Machine-learning estimates, not calculations

crystal & functional & remark & result \\
\hline
P63/mmc Zr(0001) on Immm LiC(011) & ML-r2SCAN+rVV10 & this method failed a lab check: work of separation & ideal work of separation (W$_{sep}$) 1.9 J m⁻² \\
P63/mmc TaS2(0001) on I4/mmm Sr2TiO4(001) & ML-r2SCAN+rVV10 & this method failed a lab check: work of separation & ideal work of separation (W$_{sep}$) 0.6 J m⁻² \\
hexagonal MgB$_{2}$(10$\bar{1}$1)/orthorhombic SrSn(111) & ML-r2SCAN+rVV10 & - & ideal work of separation (W$_{sep}$) 1.2 J m⁻² \\
P63/mmc Nb2AlC(0001) on Pm-3m ZrIr3(111) & ML-r2SCAN+rVV10 & - & ideal work of separation (W$_{sep}$) 5.5 J m⁻² \\
fcc Au(100)/cubic ZrIr$_{3}$(100) & ML-r2SCAN+rVV10 & - & ideal work of separation (W$_{sep}$) 3.9 J m⁻² \\
cubic TiN(100)/hexagonal Ni$_{3}$N(0001) & ML-r2SCAN+rVV10 & - & ideal work of separation (W$_{sep}$) 2.7 J m⁻² \\
Pm-3m ThTe(111) on Fd-3m LaMg2(111) & ML-r2SCAN+rVV10 & - & ideal work of separation (W$_{sep}$) 1.7 J m⁻² \\
P21/m NbSe3(001) on P213 PdGa(100) & ML-r2SCAN+rVV10 & - & ideal work of separation (W$_{sep}$) 1 J m⁻² \\
hexagonal HfB$_{2}$(10$\bar{1}$1)/tetragonal Ni$_{3}$P(101) & ML-r2SCAN+rVV10 & - & ideal work of separation (W$_{sep}$) 4 J m⁻² \\
monoclinic HfTe$_{3}$(001)/orthorhombic MgB$_{7}$(010) & ML-r2SCAN+rVV10 & this method failed a lab check: work of separation & ideal work of separation (W$_{sep}$) 1.8 J m⁻² \\
hexagonal Sm(0001)/cubic HfPdSn(100) & ML-r2SCAN+rVV10 & this method failed a lab check: work of separation & ideal work of separation (W$_{sep}$) 2.6 J m⁻² \\
R-3m Bi(01-15) on F-43m GaN(110) & ML-r2SCAN+rVV10 & this method failed a lab check: work of separation & ideal work of separation (W$_{sep}$) 0.7 J m⁻² \\
Fm-3m Cu(100) on Pnnm OsP2(010) & ML-r2SCAN+rVV10 & this method failed a lab check: work of separation & ideal work of separation (W$_{sep}$) 2.9 J m⁻² \\
L21 Co$_{2}$MnAl(100)/orthorhombic Ru$_{5}$Si$_{3}$(100) & ML-r2SCAN+rVV10 & - & ideal work of separation (W$_{sep}$) 4.7 J m⁻² \\
cubic RuAl(100)/TaN(10$\bar{1}$0) [P$\bar{6}$2m] & ML-r2SCAN+rVV10 & - & ideal work of separation (W$_{sep}$) 5.7 J m⁻² \\
hexagonal Sc$_{5}$Si$_{3}$(0001)/fcc Rh(111) & ML-r2SCAN+rVV10 & - & ideal work of separation (W$_{sep}$) 4.5 J m⁻² \\
tetragonal Cu$_{2}$ZnGeSe$_{4}$(001)/rhombohedral La$_{4}$Ti$_{3}$O$_{12}$(10$\bar{1}$4) & ML-r2SCAN+rVV10 & - & ideal work of separation (W$_{sep}$) 0.8 J m⁻² \\
rhombohedral B$_{13}$C$_{2}$(01$\bar{1}$5)/rhombohedral AgScO$_{2}$(0001) & ML-r2SCAN+rVV10 & this method failed a lab check: work of separation & ideal work of separation (W$_{sep}$) 2 J m⁻² \\
P-62m TaN(10-11) on R-3m CaCN2(01-12) & ML-r2SCAN+rVV10 & this method failed a lab check: work of separation & ideal work of separation (W$_{sep}$) 1.1 J m⁻² \\
orthorhombic Mo$_{2}$C(010)/rhombohedral Sb$_{2}$TeSe$_{2}$(0001) & ML-r2SCAN+rVV10 & this method failed a lab check: work of separation & ideal work of separation (W$_{sep}$) 1.7 J m⁻² \\
cubic LaTe(100)/tetragonal HfO$_{2}$(001) & ML-r2SCAN+rVV10 & this method failed a lab check: work of separation & ideal work of separation (W$_{sep}$) 1 J m⁻² \\
orthorhombic ZrTe$_{5}$(010)/β-YSF(0001) & ML-r2SCAN+rVV10 & this method failed a lab check: work of separation & ideal work of separation (W$_{sep}$) 0.3 J m⁻² \\
Pm-3m NdHg(110) on I-42d CuGaS2(101) & ML-r2SCAN+rVV10 & this method failed a lab check: work of separation & ideal work of separation (W$_{sep}$) 1.9 J m⁻² \\
bcc Nb(111)/trigonal HfTe$_{2}$(0001) & ML-r2SCAN+rVV10 & - & ideal work of separation (W$_{sep}$) 1.7 J m⁻² \\
Au(111) in contact with NiGe(210) (MnP type) & ML-r2SCAN+rVV10 & this method has passed no lab check, and failed one on pairs that react & separation work 2.1 J m⁻² \\
C2/c Al2Ge2O7(11-1) on Fm-3m LiBr(110) & ML-r2SCAN+rVV10 & - & ideal work of separation (W$_{sep}$) 0.6 J m⁻² \\
C2/m Pt3Si(10-1) on F-43m ScPdSb(110) & ML-r2SCAN+rVV10 & this method failed a lab check: work of separation & ideal work of separation (W$_{sep}$) 2.6 J m⁻² \\
Pnma Cr3C(001) on P21/m TiS3(101) & ML-r2SCAN+rVV10 & this method failed a lab check: work of separation & ideal work of separation (W$_{sep}$) 3.9 J m⁻² \\
tetragonal TlSe(100)/hexagonal SrIn$_{2}$P$_{2}$(0001) & ML-r2SCAN+rVV10 & - & ideal work of separation (W$_{sep}$) 1.2 J m⁻² \\
zircon-type YVO$_{4}$(100)/trigonal CaIr$_{2}$P$_{2}$(10$\bar{1}$0) & ML-r2SCAN+rVV10 & - & ideal work of separation (W$_{sep}$) 1.2 J m⁻² \\
orthorhombic CsO(011)/rhombohedral B$_{6}$As(01$\bar{1}$2) & ML-r2SCAN+rVV10 & - & ideal work of separation (W$_{sep}$) 0.3 J m⁻² \\
rhombohedral KDyS$_{2}$(10$\bar{1}$4)/rhombohedral BaTiO$_{3}$(11$\bar{2}$0) & ML-r2SCAN+rVV10 & - & ideal work of separation (W$_{sep}$) 0.9 J m⁻² \\